| Crystal | Space group | Method | Result |
|---|---|---|---|
| Ba1 Pd2 Se3 | P4_12_12, tetragonal | ML-r²SCAN+rVV10 | mean linear thermal expansion at 300 K 9.0 ppm/K |
| Mg4 S1 Te3 | P-43m, cubic | ML-r²SCAN+rVV10 | mean linear thermal expansion at 300 K 5.2 ppm/K |
| Bi8 Ga1 Mg8 Se32 Y7 | Cm, monoclinic | ML-r²SCAN, quasi-harmonic to first order | mean linear thermal expansion at 300 K by r2SCAN 10.5 10⁻⁶/K |
| Ag22 Ca12 Cu6 Ge6 Mg11 | I-43m, cubic | ML-r²SCAN, quasi-harmonic to first order | mean linear thermal expansion at 300 K by r2SCAN 18.9 10⁻⁶/K |
| C26H36B10O8 | P-1, triclinic | ML-r²SCAN+rVV10, quasi-harmonic to first order | mean linear thermal expansion at 300 K by r2SCAN 21.8 10⁻⁶/K |
| N2 O3 Si3 | Cmcm, orthorhombic | ML-r²SCAN, quasi-harmonic to first order | mean linear thermal expansion at 300 K by r2SCAN 1.8 10⁻⁶/K |
| La1 Ni1 Pd1 Y1 | Amm2, orthorhombic | ML-r²SCAN+rVV10 | mean linear thermal expansion at 300 K 11.3 ppm/K |
| Ag6 Pd20 Pm3 | Fm-3m, cubic | ML-r²SCAN, quasi-harmonic to first order | mean linear thermal expansion at 300 K by r2SCAN 13.7 10⁻⁶/K |
| Be1 O5 Se2 | P2/c, monoclinic | ML-DFT-r2SCAN | mean linear thermal expansion at 300 K 13.4 ppm/K |
| Al1 C2 V4 Zn1 | P-6m2, hexagonal | ML-r²SCAN, quasi-harmonic to first order | mean linear thermal expansion at 300 K by r2SCAN 7.6 10⁻⁶/K |
| GaHfN | Cmcm | ML-r²SCAN, quasi-harmonic to first order | mean linear thermal expansion at 300 K by r2SCAN 8.7 10⁻⁶/K |
| Cu2 Ge2 In1 O10 Ti1 | I4_1/a, tetragonal | ML-DFT-r2SCAN | mean linear thermal expansion at 300 K 6.9 ppm/K |
| Cs1 Ir3 Si3 Th1 | P4/nmm, tetragonal | ML-DFT-r2SCAN | mean linear thermal expansion at 300 K 11.2 ppm/K |
| SrSi4O9 | Ama2 | ML-r²SCAN+rVV10, quasi-harmonic to first order | mean linear thermal expansion at 300 K by r2SCAN 4.4 10⁻⁶/K |
| MoZn2 | P6222 | ML-DFT-r2SCAN | mean linear thermal expansion at 300 K 11.6 ppm/K |
| Be1 Ge1 Nb2 | Amm2, orthorhombic | ML-r²SCAN, quasi-harmonic to first order | mean linear thermal expansion at 300 K by r2SCAN 6.8 10⁻⁶/K |
| UTaSn2 | I4mm | ML-r²SCAN, quasi-harmonic to first order | mean linear thermal expansion at 300 K by r2SCAN 9.8 10⁻⁶/K |
| Cr3B | P3m1 | ML-DFT-r2SCAN | mean linear thermal expansion at 300 K 6.7 ppm/K |
| Ca8 O25 Re3 Sm6 Zn2 | Pm, monoclinic | ML-DFT-r2SCAN | mean linear thermal expansion at 300 K 8.8 ppm/K |
| Cd4SSe3 | P-1 | ML-r²SCAN+rVV10 | mean linear thermal expansion at 300 K 4.2 ppm/K |
| Ni1 Sc2 W2 | R-3m, rhombohedral | ML-r²SCAN, quasi-harmonic to first order | mean linear thermal expansion at 300 K by r2SCAN 7.5 10⁻⁶/K |
| Zn13Co3 | P4/mmm | ML-r²SCAN, quasi-harmonic to first order | mean linear thermal expansion at 300 K by r2SCAN 19.0 10⁻⁶/K |
| Pt1 Sn4 Y1 | Pmm2, orthorhombic | ML-r²SCAN, quasi-harmonic to first order | mean linear thermal expansion at 300 K by r2SCAN 13.6 10⁻⁶/K |
| Al3 N1 Ta3 | Fd-3m, cubic | ML-r²SCAN, quasi-harmonic to first order | mean linear thermal expansion at 300 K by r2SCAN 7.5 10⁻⁶/K |